Estimated by a model fitted to DFT

1. NiAl(110) bonded to Al-ended V$_{2}$AlC(0001): ML-predicted r2SCAN+rVV10 (remark: this method has passed no lab check, and failed one on pairs that react) work of separation W$_{sep}$ 3.09 J/m²
2. R$\bar{3}$m SmSI(0001)/P$\bar{3}$m1 Sm$_{2}$O$_{2}$S(0001) interface: ML-predicted r2SCAN+rVV10 work of separation W$_{sep}$ 0.34 J/m²
3. Pm$\bar{3}$m BaMoO$_{3}$(100)/Fm$\bar{3}$m Co(100) interface: ML-predicted r2SCAN+rVV10 work of separation W$_{sep}$ 2.78 J/m²
4. P-6m2 WC(10-10) on Fm-3m Mg2Ge(110): ML-predicted r2SCAN+rVV10 (remark: this method failed a lab check: work of separation) work of separation W$_{sep}$ 2.2 J/m²
5. P6$_{3}$/mmc Zr$_{2}$InN(0001)/P4/mmm MnPd(001) interface: ML-predicted r2SCAN+rVV10 work of separation W$_{sep}$ 3.57 J/m²
6. I$\bar{4}$2d AgAlTe$_{2}$(101)/P2$_{1}$/m PbTi$_{3}$O$_{7}$(100) interface: ML-predicted r2SCAN+rVV10 work of separation W$_{sep}$ 0.38 J/m²
7. C2/c Ta6S(10-1) on I-42m NiSi3P4(102): ML-predicted r2SCAN+rVV10 (remark: this method failed a lab check: work of separation) work of separation W$_{sep}$ 2.74 J/m²
8. P4/mmm CoPt(101) on R-3m RbDyO2(0001): ML-predicted r2SCAN+rVV10 (remark: this method failed a lab check: work of separation) work of separation W$_{sep}$ 0.48 J/m²